Estimates from a network trained on simulations for materials that may not exist:

When Ca(111) [Fm-3m] on top of Sr2PdO3(101) [Immm] is calculated with ML-r2SCAN+rVV10 with HSE06 band edges (remark: this method failed a lab check), the φ_Bn is 0.31 eV. When Sn(100) [I41/amd] on top of BaZrO3(100) [Pm-3m] is calculated with ML-r2SCAN+rVV10 with HSE06 band edges (remark: this method failed a lab check), the φ_Bn is 1.35 eV. When Pm-3m ThTe(110) on P63/mmc MoSe2(0001) is calculated with ML-r2SCAN+rVV10 with HSE06 band edges (remark: this method failed a lab check), the φ_Bn is 0.37 eV. When AuSn4(010) [Ccce] on top of NaInS2(10-14) [R-3m] is calculated with ML-r2SCAN+rVV10 with HSE06 band edges (remark: this method failed a lab check), the φ_Bn is 0.68 eV. We ran ML-r2SCAN+rVV10 with HSE06 band edges on TaN(100) [Fm-3m] on top of Sb2SiO5(100) [Cmc21] (remark: this method failed a lab check) and found that its φ_Bn is 1.57 eV. When MgAg(110) [Pm-3m] on top of BiInO3(100) [Pna21], coincidence cell 4 is calculated with ML-r2SCAN+rVV10 with HSE06 band edges (remark: this method failed a lab check), the φ_Bn is 1.29 eV. When PtGe2(010) [Pnnm] on top of SrNiF6(11-20) [R-3m] is calculated with ML-r2SCAN+rVV10 with HSE06 band edges (remark: this method failed a lab check), the φ_Bn is 0.49 eV. We ran ML-r2SCAN+rVV10 with HSE06 band edges on TiGa3(001) [I4/mmm] on top of Ga7Te10(01-12) [R32] (remark: this method failed a lab check) and found that its φ_Bn is 0.84 eV. We ran ML-r2SCAN+rVV10 with HSE06 band edges on Nb3Ge(111) [Pm-3n] on top of LaSeF(10-10) [P63/mmc] (remark: this method failed a lab check) and found that its φ_Bn is 0.20 eV. We ran ML-r2SCAN+rVV10 with HSE06 band edges on Ag(100) [Fm-3m] on top of Mg2Sn(110) [Fm-3m] (remark: this method failed a lab check) and found that its φ_Bn is 0.10 eV. When Fm-3m TiN(100) on Fd-3m MgAl2O4(110), fit 3 is calculated with ML-r2SCAN+rVV10 with HSE06 band edges (remark: this method failed a lab check), the φ_Bn is 2.64 eV. When TiN(100) [Fm-3m] on top of LaAlO3(10-14) [R-3c] is calculated with ML-r2SCAN+rVV10 with HSE06 band edges (remark: this method failed a lab check), the φ_Bn is 0.76 eV. When Fm-3m La(110) on Fm-3m Na2O(111) is calculated with ML-r2SCAN+rVV10 with HSE06 band edges (remark: this method failed a lab check), the φ_Bn is 0.36 eV. We ran ML-r2SCAN+rVV10 with HSE06 band edges on TiRu(110) [Pm-3m] on top of Cu2HgSiTe4(001) [I-42m] (remark: this method failed a lab check) and found that its φ_Bn is 0.38 eV. When Pt2Si(101) [I4/mmm] on top of Gd2Sn2O7(110) [Fd-3m] is calculated with ML-r2SCAN+rVV10 with HSE06 band edges (remark: this method failed a lab check; 4f levels left out), the φ_Bn is 1.75 eV. We ran ML-r2SCAN+rVV10 with HSE06 band edges on Gd2BiO2(101) [I4/mmm] on top of Zn2SnO4(001) [Imma] [spinel (100)] (remark: this method failed a lab check; 4f levels left out) and found that its φ_Bn is -0.11 eV. When P-62m Pt2Ge(10-10) on Pm-3m Mg3NF3(100) is calculated with ML-r2SCAN+rVV10 with HSE06 band edges (remark: this method failed a lab check), the φ_Bn is 2.90 eV. When I4/m Ta4N5(001) on P-3m1 CaMg2As2(0001) is calculated with ML-r2SCAN+rVV10 with HSE06 band edges (remark: this method failed a lab check), the φ_Bn is 0.65 eV. When P63/mmc Ti3Al(0001) on Imma SiB3(110) is calculated with ML-r2SCAN+rVV10 with HSE06 band edges (remark: this method failed a lab check), the φ_Bn is 0.73 eV. When YMg(110) [Pm-3m] on top of Na2PtO2(010) [Immm] is calculated with ML-r2SCAN+rVV10 with HSE06 band edges (remark: this method failed a lab check), the φ_Bn is 1.03 eV. When CoGe2(110) [Cmce] on top of KO(111) [Cmce] is calculated with ML-r2SCAN+rVV10 with HSE06 band edges (remark: this method failed a lab check), the φ_Bn is 3.29 eV. When PdTe(0001) [P63/mmc] on top of KAgO(110) [I4/mmm], coincidence cell 2 is calculated with ML-r2SCAN+rVV10 with HSE06 band edges (remark: this method failed a lab check), the φ_Bn is 1.51 eV. When Pmmn Cu3Ge(001) on Pn-3m SiC2N4(110) is calculated with ML-r2SCAN+rVV10 with HSE06 band edges (remark: this method failed a lab check), the φ_Bn is 3.02 eV. When Y2C(0001) [R-3m] on top of MgAl2Se4(0001) [R-3m] is calculated with ML-r2SCAN+rVV10 with HSE06 band edges (remark: this method failed a lab check), the φ_Bn is 0.13 eV.